Surrogate-model predictions

[surrogate r2SCAN] NiSi, W_Si with a neighbouring V_Si, orthorhombic: kinetic barrier to long-range diffusion = 1.83 eV
[surrogate r2SCAN] wurtzite AlN, mobile interstitial Sc [+3]: migration energy = 1.66 eV
[estimated r2SCAN] zinc-blende AlAs, Si interstitial in the -1 charge state: migration barrier = 0.9 eV
[ML-estimated r2SCAN] ZrN, interstitial B atom, rock-salt: activation energy for migration = 1.72 eV
[ML-predicted r2SCAN] crystalline InGaZnO4, with Ga and Zn ordered in rows, interstitial Bi in charge state +1: migration enthalpy = 0.9 eV
[ML-r2SCAN] GaSb in F-43m, diffusing Hf interstitials carrying total charge +2, zinc-blende: migration barrier = 1.49 eV
[estimated r2SCAN] Cu2O in Pn-3m, interstitial C diffusion, cuprite, charge +2: hopping barrier for long-range diffusion = 0.99 eV
[ML-HSE06] LiTaO3, interstitially diffusing Ni, q = +3, rhombohedral: hopping barrier for long-range diffusion = 1.8 eV
[ML-HSE06] bulk 2H-WS2, mobile interstitial Lu [+3]: activation energy for migration = 1.35 eV
[ML-estimated DFT-HSE06] polar orthorhombic hafnium oxide in Pca2_1, vanadium hopping between interstitial positions, q = 0: migration barrier = 2.3 eV
[estimated HSE06] ZnTe, Cr_i(+1), zinc-blende: long-range migration barrier = 0.53 eV
[surrogate r2SCAN] SiC, Ti_Si-V_Si pair carrying total charge -1, 4H: rate-limiting migration barrier = 4.12 eV